# Output of a DFT surrogate for possibly hypothetical materials

Compound; Symmetry; System; Theory; Remark; Result
orthorhombic BaTm2S4; Cmcm; -; ML-r2SCAN; -; r2SCAN-BTE orientationally averaged lattice thermal conductivity at room temperature in the isotopically pure limit 3.6 W/m·K
tetragonal Er2Sc6Co3IrRh2; P4/m; neutral Sc vacancy (V_Sc), scandium-rich environment; ML-r2SCAN; -; E_form 2.70 eV
Na3Ca2US6; C2/m; (010) surface, from the bulk band edges; ML-r2SCAN; -; ionization potential 4.80 eV
a-B44.8Zn2.4O19.6N33.3; -; -; ML-r2SCAN with HSE06's shift; "a learned potential made the glass; this method failed a lab check"; estimated Tauc optical gap 4.71 eV